Estimated by a model fitted to DFT

| formula | symmetry | system | functional | result |
|---|---|---|---|---|
| indium gallium zinc oxide | P2/m | complex of a substitutional B impurity at the In site and a Zn monovacancy, an ordered alloy | ML-predicted HSE06 | binding energy of the complex (positive = bound) for Fermi level at the valence band maximum 0.54 eV |
| alpha-quartz silicon(IV) oxide | - | complex of a substitutional Re impurity at the Si site and an O monovacancy | ML-estimated HSE06 | binding energy of the complex (positive = bound) for Re_{Si}•• + V_{O}•• → (Re_{Si}–V_{O})•••• -1.83 eV |
| bixbyite diindium trioxide | - | complex of a substitutional Na impurity at the In site and a H interstitial | estimated HSE06 | binding energy of the complex (positive = bound) for neutral defects 2.88 eV |
| monoclinic ZrO2 | P21/c | F on O's site next to In on Zr's site | estimated HSE06 | binding energy of the complex (positive = bound) for F_{O}× + In_{Zr}′ + e⁻ → (F_{O}–In_{Zr})′′ 0.75 eV |
| HfZrO4 | Pc | N on O's site next to interstitial Be, an ordered alloy | ML-estimated HSE06 | binding energy of the complex (positive = bound) for N_{O}′ + Beᵢ•• → (N_{O}–Beᵢ)• 1.03 eV |
| beta-Ga2O3 | C2/m | Sn on Ga's site next to W on Ga's site | ML-predicted HSE06 | binding energy of the complex (positive = bound) for Sn_{Ga}• + W_{Ga}× → (Sn_{Ga}–W_{Ga})• -0.06 eV |
| HfO2 | Pca21 | S on O's site next to Ti on Hf's site | ML-estimated HSE06 | binding energy of the complex (positive = bound) for S_{O}•• + Ti_{Hf}× → (S_{O}–Ti_{Hf})•• 1.01 eV |
| 2H-aluminium nitride | - | complex of a substitutional Mo impurity at the Al site and a substitutional W impurity at the Al site | estimated HSE06 | binding energy of the complex (positive = bound) for Mo_{Al}′ + W_{Al}× → (Mo_{Al}–W_{Al})′ 1.11 eV |
| elemental silicon-I | - | complex of substitutional N and substitutional Pd | ML-estimated HSE06 | binding energy of the complex (positive = bound) for neutral defects 1.55 eV |
| 4H-carborundum | - | complex of a substitutional Sc impurity at the C site and a substitutional Ti impurity at the C site | ML-HSE06 | binding energy of the complex (positive = bound) for Fermi level at the conduction band minimum 0.35 eV |
| α-aluminum(III) oxide | - | complex of a substitutional Y impurity at the Al site and a substitutional Zr impurity at the Al site | ML-predicted HSE06 | binding energy of the complex (positive = bound) for Y_{Al}× + Zr_{Al}′ + e⁻ → (Y_{Al}–Zr_{Al})′′ 0.97 eV |
| wurtzite gallium mononitride | P6₃mc | complex of a substitutional Te impurity at the N site and a N monovacancy | estimated HSE06 | binding energy of the complex (positive = bound) for Te_{N}• + V_{N}× → (Te_{N}–V_{N})• 1.05 eV |